All results below come from a machine-learned surrogate that estimates what the named method would give; none is a calculation or measurement. Some random noise has been added.

The ML-predicted HSE06 prediction for the interstitial trapping energy (energy before capture minus energy after, neutral charge states throughout) of a complex of one vacancy and one Al on adjoining lattice sites in diamond-cubic Ge (Fd-3m) after capturing Na at an interstitial site is 1.3 eV.
ML-predicted HSE06 puts the sequential binding energy (energy with which the preformed neutral cluster holds one further neutral interstitial) for C at an interstitial site held at a vacancy whose nearest neighbours include two Bi in diamond cubic Si (Fd-3m) at 3.2 eV.
For the Eb for neutral pair from neutral constituents (energy released on pairing) for the Mo-H pair (Moᵢ–H_Si) in diamond cubic Si (Fd3̄m, no. 227), the ML-predicted HSE06 value is 2.8 eV.
[ML-predicted HSE06] The E_b (positive = bound) for neutral pair from neutral constituents for Cu in an interstitial position paired with substitutional La in diamond cubic Si is 2.65 eV.
The value we adopt for the ML-predicted HSE06 pair binding energy for neutral defects (positive if bound) of the Na interstitial paired with the Zn interstitial in elemental silicon-I is 0.8 eV.
The table lists the ML-predicted HSE06 association energy (neutral defects, energy released on pairing) for a defect pair of substitutional vanadium and substitutional S in diamond-cubic Ge (No. 227) as 1.8 eV.
With exchange and correlation described by ML-predicted HSE06, the Eb (neutral defects, positive = bound) for an Al_Ge-Ti_i pair in α-germanium is about 1.7 eV.
The ML-predicted HSE06 functional places the binding energy E_b for neutral pair from neutral constituents (energy cost of separating the pair) for a B_{Ge}-Li_{i} pair in zinc-blende SiGe (ordered mixed crystal) at 1.09 eV.
Based on ML-predicted HSE06, the overall binding energy for a cluster of two Zn and two Te substituted next to a vacancy in diamond-cubic Ge (Fd-3m) (remark: all defects neutral) is estimated at about 6.95 eV.
If you need the pairing energy for neutral pair from neutral constituents (positive means attraction) for the (Cl_i + Pd_Ge) complex in diamond-cubic Ge (Fd-3m), ML-predicted HSE06 gives 1.00 eV.
